Values estimated by a neural network for known or invented materials (not simulated directly):

[ML-HSE06] CaCdPd₂O₃ (calcium cadmium palladium oxide) (C2): optical permittivity ε_opt = 7.14
[ML-r2SCAN] SmTh3N4 (Pm-3m): shear modulus of elasticity = 99 GPa
[ML-r2SCAN with HSE06 band edges] Cu₂CdSnSe₃S (Cm), substitutional Sb on the Sn site (Sb_Sn), under the most favorable growth conditions for the defect (remark: further charges may be stable): formation energy (EF = Eg/2) = 0.65 eV
[ML-r2SCAN+rVV10 with HSE06 band edges] orthorhombic InVO₄(011)/tetragonal CuGaS₂(101): VBM of InVO₄ relative to CuGaS₂ = -2.92 eV